Estimates, from a fitted model

# ML-estimated electrical resistivity [μΩ-cm]; ML-estimated mean atomic volume [Å³]; ML-estimated melting point T_m [K]
As₀.₉₆P₀.₀₄ (Im-3m, No. 229) 62, 22.8, 803
Ba₂Si₃P₄Pd₃ 69, 20.4, 1449
Co₂CuSe₄ 272, 17.50, 1118
ZrAsIn 99, 20.9, 1548
tricopper silicide (Cu₃Si) 9.0, 11.92, 1219
TmAgBi 60, 24.9, 1451
NdCuSb 75, 23.2, 1639
Ba₂Y(NiO₂)₄ 126, 12.71, 1759